These notes report only estimates from a machine-learned model of what the named methods would give, not calculations or measurements. Some random noise has been added.

With exchange and correlation described by ML-r2SCAN, the segregation energy (minimum dopant energy over interface sites minus its energy within the semiconductor) for an interface between Pb and Si(110) containing an extra Ru atom between lattice sites (remark: an idealized interface) is -1.3 eV.
At the ML-r2SCAN level, the interfacial dopant segregation energy for a substitutional P atom at the buried interface of ZrAs-covered Si(111) (remark: an idealized interface) is -0.3 eV.
Modelling C substituting for Si at the Ga/Si(111) interface (remark: an idealized interface) with ML-r2SCAN, one finds that the interface segregation energy is -0.2 eV.
The table lists the ML-r2SCAN segregation energy per dopant atom for an extra Fe atom between lattice sites located at the Si(110)/In (body-centred tetragonal) boundary (remark: an idealized interface) as about -1.3 eV.
In the case of an extra B atom between lattice sites at the interface of PdSi on Si(110) (remark: an idealized interface), the interface segregation energy from ML-r2SCAN is about -2.7 eV.
In ML-r2SCAN, the dopant segregation energy (best interface site relative to the semiconductor interior, negative if the interface is preferred) associated with interstitial F at the interface of VSi2 on Ge(111) (remark: an idealized interface) is -1.03 eV.
The best-site segregation energy that ML-r2SCAN assigns to Mo at an interstitial site located at the Ge(110)/VSi2 boundary (remark: an idealized interface) is -3.5 eV.
Our ML-r2SCAN estimate of the segregation energy (energy change on moving the dopant from inside the semiconductor to its most stable interface site) for an interstitial Cl atom in the interfacial region of NbB (relaxed from COD 1511254)/Si(001) (remark: an idealized interface) is -3.29 eV.
For Ca5Si3 on Ge(001) with one Zr atom in an interstitial position at the interface (remark: an idealized interface), the bulk-to-interface transfer energy (dopant energy at the best interface site minus that in the semiconductor) at the ML-r2SCAN level of theory is -2.4 eV.
The ML-r2SCAN prediction for the best-site segregation energy of the Nb_i defect at the interface between ScSn2 and Si(110) (remark: an idealized interface) is -1.60 eV.
In ML-r2SCAN, the best-site segregation energy (interface minus semiconductor interior) associated with the Nb_i defect in the interfacial region of Pt3Si/Ge(111) (remark: an idealized interface) is -3.1 eV.
